{"compound": "Sr8La6O19", "space_group": "Pmmm, orthorhombic", "system": "neutral vacant La site (Va_La), La-rich regime", "method": "ML-r²SCAN", "defect formation energy [eV]": 11.36}